{"compound": "K0.5Ag0.5NbO3/Ba0.5Sr0.5TiO3 heterojunction, coherently strained to (001)-oriented PbHfO3", "method": "an ML model of a dielectric-dependent hybrid+SOC", "remark": "this method failed a lab check", "valence-band offset (K0.5Ag0.5NbO3 minus Ba0.5Sr0.5TiO3) [eV]": 0.10}